Surrogate-model predictions

{"compound": "wurtzite GaN", "system": "single Na atom replacing Ga immediately neighbouring C occupying one Ga site", "method": "estimated HSE06", "remark": "shallow levels aren't counted", "+2/+1 ionization level above the VBM [eV]": 0.02}
{"compound": "zinc-blende GaAs", "space_group": "F-43m", "system": "O at an interstitial site next to the Ag-on-Ga substitution", "method": "ML-predicted HSE06", "binding energy (Fermi level at mid-gap) [eV]": -0.01}
{"compound": "monoclinic ZrO2", "system": "titanium on the zirconium site paired with a lithium atom at an interstitial site", "method": "ML-HSE06", "binding energy (positive if they attract) (Fermi level at mid-gap) [eV]": 0.35}
{"compound": "zircon-type ZrSiO4", "system": "Al_Si substitutional defect directly beside C substituting for O", "method": "ML-HSE06", "pair binding energy at total charge +1 [eV]": 1.28}
{"compound": "low quartz (SiO2)", "system": "1NN complex of Li substituting for Si with a single Na interstitial", "method": "ML-estimated HSE06", "binding energy (positive if they attract) (Li_Si(-3) + Na_i(+1) → Li_Si–Na_i(-2)) [eV]": 3.53}
{"compound": "InGaZnO4", "space_group": "P2/m", "system": "Fe in place of one Ga atom paired with P substituting for O, an ordered alloy", "method": "ML-estimated HSE06", "remark": "shallow levels aren't counted", "(+2/+1) level measured from the valence band maximum [eV]": 1.81}
{"compound": "SiC", "system": "Cd_Si + V_Si complex carrying total charge +2, 3C", "method": "ML-predicted r2SCAN", "long-range migration barrier [eV]": 5.15}
{"compound": "monoclinic HfO2", "system": "Lu on the Hf sublattice paired with an extra Fe atom between lattice sites at nearest-neighbour distance", "method": "estimated HSE06", "remark": "shallow levels aren't counted", "energy of the 0/-1 transition above the valence band top [eV]": 3.88}
{"compound": "cubic Y2O3", "space_group": "Ia-3", "system": "Hf_Y-W_Y complex", "method": "ML-HSE06", "fixed-charge binding energy for Hf_Y(+1) + W_Y(0) → Hf_Y–W_Y(+1) [eV]": 0.19}
{"compound": "diamond", "system": "first-neighbour pair formed by the N-on-C substitution and one Cl atom in an interstitial position", "method": "ML-predicted HSE06", "fixed-charge binding energy (q = 0) [eV]": 3.5}
{"compound": "beta-Ga2O3", "space_group": "C2/m", "system": "As_O-Be_Ga pair", "method": "ML-estimated HSE06", "remark": "shallow levels aren't counted", "energy of the 0/-1 transition above the valence band top [eV]": 2.95}
{"compound": "zinc-blende InP", "system": "C on In moving with a neighbouring V_In with charge -2", "method": "ML-estimated r2SCAN", "migration energy [eV]": 3.09}
{"compound": "diamond cubic Si", "space_group": "Fd-3m", "system": "Au occupying one Si site paired with one Pt atom in place of a host Si atom at nearest-neighbour distance", "method": "surrogate HSE06", "association energy for Au_Si(0) + Pt_Si(+1) → Au_Si–Pt_Si(+1) [eV]": 1.4}
{"compound": "alpha-Al2O3", "system": "1NN complex of substitutional Ti on the Al site with one Ag atom in place of a host Al atom", "method": "surrogate HSE06", "remark": "shallow levels aren't counted", "transition level above valence band (+1/0) [eV]": 0.88}
{"compound": "wurtzite AlN", "space_group": "P63mc", "system": "Li on Al's site next to Mn on Al's site", "method": "estimated HSE06", "remark": "shallow levels aren't counted", "position of the -2/-3 level above the VBM [eV]": 3.7}
{"compound": "zinc-blende CdTe", "system": "W on Cd's site next to a vacancy of Cd", "method": "ML-HSE06", "binding energy with pair and constituents neutral [eV]": 1.71}